Output of a DFT surrogate:

Compound  Space group  Functional  Result
Co(0001) on Mg-terminated KMgF3(001)  -  ML-r²SCAN+rVV10 with HSE06 band edges  electron barrier 4.77 eV
C18H10Cl2V2O4  #15  ML-HSE06  estimated band gap 3.14 eV